# Estimates from a network trained on simulations

Calculations on the interface of In₀.₂₅Al₀.₁₂₅Ga₀.₆₂₅N with In₀.₀₆₂₅Al₀.₈₇₅Ga₀.₀₆₂₅N, (0001) orientation, at the in-plane lattice constant of Al₀.₃₅Ga₀.₆₅N with ML-HSE06 + SOC (remark: this method failed a lab check) yield a ΔEc (second layer relative to the first layer) of 1.44 eV. Calculations on In0.8125Al0.1875As/GaAs0.5625Sb0.4375 on InAs(001) with ML-HSE06 + SOC (remark: this method failed a lab check) yield a ΔEc (second layer relative to the first layer) of 0.17 eV. Calculations on AuSn (10-11)/Ca₃PN (110) with ML-r2SCAN+rVV10 with HSE06 band edges (remark: this method failed a lab check) yield an n-SBH of 1.30 eV. Calculations on Ca4Ta4SeO13 [Cmc21] (at 300 K) with ML-r²SCAN yield a lattice thermal conductivity κ_pure of isotopically pure material of 2.51 W/(m·K).